Surrogate-model predictions

1. BN (space group F-43m), Na on the B sublattice next to substitutional Na on the B site: ML-estimated HSE06 binding energy (positive if they attract) (Fermi level at the valence band's top) 2.32 eV